Machine-learning estimates, not calculations

ML-predicted r2SCAN+rVV10 run on P6222 NbGe2(0001) on F-43m GaSb(110) (remark: this method failed a lab check: work of separation) finished: work of interfacial separation = 1.35 J m⁻²
ML-predicted r2SCAN+rVV10 run on InGaO3(11-20)/CuAlSe2(101) finished: work of interfacial separation = 1.42 J m⁻²
ML-predicted r2SCAN+rVV10 run on Fm-3m Au(100) on F-43m AlSb(100) (remark: this method failed a lab check: work of separation) finished: work of interfacial separation = 1.85 J m⁻²
ML-predicted r2SCAN+rVV10 run on Mo3Te4(10-11)/Nb5Se4(100) finished: work of interfacial separation = 0.48 J m⁻²
ML-predicted r2SCAN+rVV10 run on SiGe(110)/Rb2Se(110) finished: work of interfacial separation = 0.8 J m⁻²
ML-predicted r2SCAN+rVV10 run on YFeO3(100)/K2Pt(110) finished: work of interfacial separation = 1.43 J m⁻²
ML-predicted r2SCAN+rVV10 run on Sr4As2O(001)/ZnSnP2(100) finished: work of interfacial separation = 0.88 J m⁻²
ML-predicted r2SCAN+rVV10 run on FePd(001)/TaB2(10-11) finished: work of interfacial separation = 3.8 J m⁻²
ML-predicted r2SCAN+rVV10 run on P63/mmc Zr(0001) on I4/mcm CuAl2(211) finished: work of interfacial separation = 3.45 J m⁻²
ML-predicted r2SCAN+rVV10 run on Ag3PS4(100)/Li3Sb(110) finished: work of interfacial separation = 1.19 J m⁻²
ML-predicted r2SCAN+rVV10 run on MoSe2(0001)/ScAl3N4(010) [wurtzite (11-20)] finished: work of interfacial separation = 0.43 J m⁻²
ML-predicted r2SCAN+rVV10 run on MoSi2(101)/ScNi2(111) finished: work of interfacial separation = 4.3 J m⁻²